# Predictions of a model fitted to DFT for real and hypothetical materials (not simulated directly)

LaYV2Sb3 (Fmmm) by ML-r²SCAN → resistivity at 300 K 104 μΩ cm
ML WSe$_{2}$ in contact with RuO$_{2}$(110) by ML-r2SCAN+rVV10 with HSE06 band edges (remark: this method failed a lab check) → electron barrier 1.63 eV
ClIY (C2/m, No. 12) by ML-HSE → estimated band gap 0.99 eV
amorphous Si–Zr–O–N (29.5 at.% Si, 7.4 at.% Zr, 41.6 at.% O and 21.5 at.% N) by ML-r2SCAN+rVV10 (remark: a learned potential made the glass) → Young's modulus 121 GPa
Hg$_{2}$I$_{7}$Nd$_{3}$O$_{15}$ (P4/nmm, No. 129), (110) facet by ML-r2SCAN+rVV10 (remark: 4f levels left out) → ionization potential 5.81 eV
MgScSmO4 (Imma), (110) surface, from the bulk band edges by ML-HSE (remark: 4f levels left out) → ionization potential 5.96 eV
Ti$_{5}$Te$_{4}$(100)/Cs$_{2}$O(10$\bar{1}$4) contact by ML-r2SCAN+rVV10 with HSE06 band edges (remark: this method failed a lab check) → electron barrier 1.05 eV
BaBiF$_{6}$Rb (Cm, No. 8), (001) facet, from the bulk band edges by ML-r2SCAN+U → ionization potential 6.23 eV
AsBMgO$_{5}$ (C2/c, No. 15) by ML-r²SCAN → estimated band gap 3.63 eV
S$_{5}$SiY$_{6}$ (C2/m, No. 12), (100) facet by ML-r2SCAN+rVV10 → surface energy 0.93 J/m2
film of GaAs(110) on Mg$_{3}$P$_{2}$(110) by ML-r2SCAN+rVV10 with HSE06 band edges → valence offset (film less substrate) 1.24 eV
Ba$_{3}$Re/amorphous ZrO$_{2}$ gate stack by ML-r²SCAN (remark: a learned potential made the glass; this method failed a lab check) → effective work function 3.52 eV
ScInTe2 (R-3m), neutral Te vacancy, Te-rich by ML-r²SCAN → formation energy 3.17 eV
amorphous Al–Hf–Ta–O (15.7 at.% Al, 12.9 at.% Hf, 6.3 at.% Ta and 65.1 at.% O) by ML-r2SCAN+rVV10 (remark: a learned potential made the glass) → density 6.88 g/cm³
Li$_{3}$O$_{12}$Ta$_{3}$Te (R3m, No. 160) by ML-r²SCAN (remark: without LO-TO splitting) → highest zone-center phonon 939 cm-1
Mo(110) bonded to ZrO$_{2}$(001) (baddeleyite structure) by ML-r2SCAN+rVV10 with HSE06 band edges → electron barrier 1.17 eV
Pnma Pt3Ge2(001) on Pnma CaZrO3(001) by ML-r2SCAN+rVV10 with HSE06 band edges (remark: this method failed a lab check) → electron barrier 2.00 eV
junction between KTa$_{0.75}$Nb$_{0.25}$O$_{3}$ and CaSnO$_{3}$ on KTa$_{0.5}$Sb$_{0.5}$O$_{3}$(001) by an ML model of a dielectric-dependent hybrid+SOC (remark: this method failed a lab check) → electron barrier from the first layer into the second 0.68 eV
amorphous SiO2/HfO2 with an oxide layer of 50% Bi and 50% Mo by ML-r²SCAN (remark: a learned potential made the glass; this method failed a lab check; the HfO2 is largely crystalline) → threshold shift -0.491 V
In0.3125Ga0.6875As0.3125Sb0.6875/InAs on In0.9375Ga0.0625P(110) by ML-HSE06+SOC (remark: this method failed a lab check) → electron barrier from the first layer into the second -0.57 eV
amorphous SiO2/HfO2 with an oxide layer of 75% Sr and 25% Y by ML-r²SCAN (remark: a learned potential made the glass; this method failed a lab check; the HfO2 is largely crystalline) → threshold shift -1.012 V
CMoZr (P4/nmm, No. 129) by ML-r²SCAN → resistivity at 300 K 17.9 μΩ cm
amorphous Si–Mg–O–N (33.1 at.% Si, 1.4 at.% Mg, 61.6 at.% O and 3.9 at.% N) by ML-r²SCAN (remark: a learned potential made the glass) → formation energy -2.77 eV/atom
AlBaMgSbTe$_{2}$ (Pm, No. 6) by ML-HSE → estimated band gap 1.48 eV
TiPdSi (I4/mmm), (103) surface by ML-r²SCAN → surface energy 1.81 J/m2
C$_{17}$H$_{11}$NO$_{4}$ (P$\bar{1}$, No. 2), (001) facet by ML-r2SCAN+rVV10 → ionization potential 5.45 eV
Cs$_{2}$F$_{6}$Th (P$\bar{6}$2m, No. 189) by ML-r²SCAN → hole mass 15.2 m_e
amorphous SnGeTe (atomic ratio Sn:Ge:Te = 24:18:58) by ML-r2SCAN with HSE06's shift (remark: a learned potential made the glass; this method failed a lab check) → estimated Tauc gap 0.37 eV
Dy(0001)/ZnSnAs$_{2}$(110) contact by ML-r2SCAN+rVV10 with HSE06 band edges (remark: this method failed a lab check; 4f levels left out) → electron barrier 0.06 eV
ML GeS in contact with TaN(110) by ML-r2SCAN+rVV10 with HSE06 band edges (remark: this method failed a lab check) → electron barrier 1.22 eV
LaHf3Ta2NO11 (Pba2) by ML-HSE → estimated band gap 4.30 eV
junction between In$_{0.5}$Al$_{0.3125}$Ga$_{0.1875}$As and AlAs$_{0.375}$Sb$_{0.625}$ on InP(001) by ML-HSE06+SOC (remark: this method failed a lab check) → electron barrier from the first layer into the second 0.60 eV